Estimated by a model fitted to DFT

crystal & space group & case & theory & diffusion barrier [eV] \\
\hline
SiC & F-43m & niobium hopping via vacancies, 3C, on Si's site, paired with a vacancy of Si, charge 0 & ML-predicted r2SCAN & 4.8 \\